{"formula": "In4HgAs4Te", "sg": "R3m, rhombohedral", "case": "substitutional N on the Te site", "xc": "ML-HSE06", "remark": "further charges may be stable", "E_CBM - E(0/−) [eV]": 0.20}
{"formula": "ZrCa2O4", "sg": "I4/mmm, tetragonal", "xc": "ML-r²SCAN", "hole effective mass including the polaron correction [mₑ]": 4.3}
{"formula": "SnTa3O", "sg": "R3m, rhombohedral", "xc": "ML-PBEsol", "Young's modulus (Y) [GPa]": 146}
{"formula": "Li2CrPtP4O14", "sg": "P1, triclinic", "xc": "ML-r2SCAN+U", "mean-field critical temperature [K]": 8.4}
{"formula": "Al3PdY4", "sg": "P4/mmm, tetragonal", "xc": "ML-r²SCAN", "lightness in the CIE L*a*b* color space": 80.6}
{"formula": "RaCa2Zr2O7", "sg": "Imm2", "xc": "ML-r2SCAN shifted to the HSE06 gap", "threshold energy for direct absorption of 10 per micrometer [eV]": 5.90}
{"formula": "In4BaF12", "sg": "Im-3m, cubic", "xc": "ML-r²SCAN", "interband ε_2 at 1 eV": 0.501}
{"formula": "CuAlTeSe", "sg": "I212121", "xc": "ML-r²SCAN", "maximum thickness-shear electromechanical coupling coefficient k² [%]": 0.0}
{"formula": "RuSr2P", "sg": "R3m, rhombohedral", "xc": "ML-r2SCAN+rVV10", "optical reflectivity R at 633 nm [%]": 46.9}
{"formula": "V4ZrY", "sg": "Pmna, orthorhombic", "xc": "ML-r²SCAN", "magnetisation μ_0M [T]": 0.016}
{"formula": "ScY3Cl9F3", "sg": "I-4c2, tetragonal", "case": "T/K = 300", "xc": "ML-r²SCAN", "κ_L,c [W/mK]": 0.99}
{"formula": "CaSe2O5", "sg": "R-3c, rhombohedral", "xc": "ML-r²SCAN", "equivalent Debye temperature for the first phonon frequency moment [K]": 668}